{"compound": "IrAlLa2O6", "space_group": "P21/c, monoclinic", "system": "neutral O vacancy, under oxygen-rich conditions", "method": "ML-r2SCAN", "defect formation enthalpy ΔHf [eV]": 4.27}
{"compound": "TiRh3 on Si(110)", "method": "ML-r2SCAN", "γ_int [J m-2]": -1.21}
{"compound": "non-crystalline Zr0.51Sc0.35Ta0.14O1.895", "method": "ML-r²SCAN with HSE06's shift", "remark": "a learned potential made the glass; this method failed a lab check", "predicted optical band gap (Tauc) [eV]": 5.01}
{"compound": "CuAlS2 (110) [I-42d] contacted by LaNi2 (110) [Fd-3m]", "method": "ML-r²SCAN+rVV10 with HSE06 band edges", "remark": "this method failed a lab check", "n-type barrier height [eV]": 1.42}
{"compound": "SnCuMgY3Se7", "space_group": "P2/c, monoclinic", "system": "(10-1) slab", "method": "ML-r²SCAN+rVV10", "ionization potential (IP) [eV]": 4.74}
{"compound": "PrAg8Au4", "space_group": "I4/mmm", "system": "(001) surface", "method": "an ML model of the study of adsorption in HSE06+D4 (starting from r²SCAN's structures)", "N adsorption energy (HSE06+D4) [eV]": 1.31}
{"compound": "HfSiO4 with an Os3Ni metal gate", "method": "ML-r2SCAN", "remark": "a learned potential made the glass; this method failed a lab check", "EWF [eV]": 4.69}
{"compound": "CdGaSiSF13", "space_group": "C2/c", "method": "ML-r²SCAN+U", "CBM effective mass [m_e]": 3.1}
{"compound": "Hg2GeO4", "space_group": "Fddd, orthorhombic", "system": "H interstitial", "method": "ML-DD-RSH-CAM", "remark": "further charges may be stable", "donor level (+/0) above Ev [eV]": 3.27}
{"compound": "Mn27CN26", "space_group": "Fm-3m, cubic", "method": "ML-r²SCANh", "enthalpy of formation [eV atom⁻¹]": -0.55}
{"compound": "HfO2 with an Y3W metal gate", "method": "ML-r2SCAN", "remark": "a learned potential made the glass; this method failed a lab check", "EWF [eV]": 3.28}
{"compound": "AlLiTe2", "space_group": "I4/mcm, tetragonal", "system": "(100) slab, from the bulk band edges", "method": "ML-r²SCAN+rVV10", "ionization potential (IP) [eV]": 5.88}